To the reader: each result here is what a machine-learned model estimates the named functional would give, not a calculation or measurement. Some random noise has been added.

Question: For one Pt atom in an interstitial position at the interface between amorphous Y0.6B0.4O1.5 and Si(001) (remark: an idealized interface; a learned potential made the glass), what is the segregation energy per dopant atom in ML-estimated r2SCAN? Answer: about -0.6 eV.
With exchange and correlation described by ML-estimated r2SCAN, the dopant segregation energy for a single Cl interstitial at the CaGe/Ge(110) interface (remark: an idealized interface) is -2.3 eV.
We consider Ti2In5 (relaxed from COD 7222709) on Si(001) with one Sn atom in place of a host Si atom at the interface (remark: an idealized interface), for which the ML-estimated r2SCAN bulk-to-interface segregation energy is -0.49 eV.
The entry for interstitial Mo at the interface of Si(111) with an overlayer of Zr2Si (remark: an idealized interface) records the ML-estimated r2SCAN segregation energy (negative when the best interface site is more stable than a site inside the semiconductor) as about -2.11 eV.
We consider Be at a site normally held by Si at the interface that Si(110) forms with Ti (hcp) (remark: an idealized interface), for which the ML-estimated r2SCAN segregation energy per atom (most stable interface position minus a position inside the semiconductor) is -2.2 eV.
According to ML-estimated r2SCAN, the segregation energy (minimum dopant energy over interface sites minus its energy within the semiconductor) for an interstitial Li atom placed at the Pt-on-Si(111) interface (remark: an idealized interface) equals about -0.9 eV.
For an interstitial N atom at the junction of amorphous Dy2O3 and SiGe(001) (remark: an idealized interface; a learned potential made the glass), the ML-estimated r2SCAN segregation energy per dopant atom is -1.6 eV.
System: interstitial Li at the junction of Ti2Cu3 (relaxed from COD 1525232) and Si(110) (remark: an idealized interface); functional: ML-estimated r2SCAN; segregation energy (dopant energy at the best interface site minus that inside the semiconductor): -0.1 eV.
As for a single W interstitial at the boundary between SiGe(001) and a film of Yb (fcc) (remark: an idealized interface), the solute segregation energy (energy with the dopant at its preferred interface site less that with it in the semiconductor) with ML-estimated r2SCAN comes out at -2.0 eV.
The value we adopt for the ML-estimated r2SCAN best-site segregation energy of a substitutional N atom at the boundary between SiGe(110) and a film of PdSi (remark: an idealized interface) is -2.70 eV.
According to ML-estimated r2SCAN, the segregation energy (dopant energy at the best interface site minus that inside the semiconductor) for Zn occupying one Ge site at an interface site in the Zr2Si/Ge(111) stack (remark: an idealized interface) equals -1.56 eV.
The ML-estimated r2SCAN functional places the minimum segregation energy (interface minus semiconductor interior, at the most favourable site) for Se on a host lattice site sitting between the amorphous SrO film and the SiGe(001) surface (remark: an idealized interface; a learned potential made the glass) at -0.5 eV.
Method: ML-estimated r2SCAN; property: segregation energy (energy change on moving the dopant from inside the semiconductor to its most stable interface site); structure: GdSi on Ge(001) with substitutional Bi at the interface (remark: an idealized interface); value: about -2.6 eV.
Note that the ML-estimated r2SCAN dopant segregation energy for an extra Zr atom between lattice sites in the interfacial region of Os/Ge(001) (remark: an idealized interface) is -3.1 eV.
The predicted segregation energy (final minus initial energy as the dopant leaves the semiconductor interior for the best interface site) for Zn at an interstitial site where Pt2Ge meets Si(111) (remark: an idealized interface), using ML-estimated r2SCAN, is about -2.0 eV.
For interstitial Li in the interfacial region of amorphous SnO2/Si(001) (remark: an idealized interface; a learned potential made the glass), the segregation energy (best interface site versus semiconductor bulk, negative values favour pile-up) at the ML-estimated r2SCAN level of theory is about -2.1 eV.
When NiGa on Si(111) with a single C atom replacing Si at the interface (remark: an idealized interface) is treated with ML-estimated r2SCAN, the interface segregation energy is about -0.65 eV.
ML-estimated r2SCAN puts the dopant segregation energy (positive if the dopant prefers the semiconductor interior to every interface site) for interstitial Nb at the V5Si3/SiGe(110) interface (remark: an idealized interface) at -2.5 eV.
